| Crystal | Functional | Remark | Conduction band offset (insulator relative to the semiconductor) [eV] |
|---|---|---|---|
| a-Sc₀.₇Ta₀.₃O₁.₈ deposited on 4H-SiC | ML-r2SCAN with hybrid band edges | a learned potential made the glass; this method failed a lab check | 0.48 |
| a-AlO₁.₂₉N₀.₁₄ deposited on gallium arsenide | ML-r2SCAN with hybrid band edges | a learned potential made the glass; this method failed a lab check | 2.04 |
| a-Si₀.₇Nb₀.₃O₁.₈₄N₀.₂ deposited on 4H-SiC | ML-r2SCAN with hybrid band edges | a learned potential made the glass; this method failed a lab check | 0.87 |
| a-B₀.₅Si₀.₅O₁.₀₇N₀.₄₆ deposited on 4H-SiC | ML-r2SCAN with hybrid band edges | a learned potential made the glass; this method failed a lab check | 3.23 |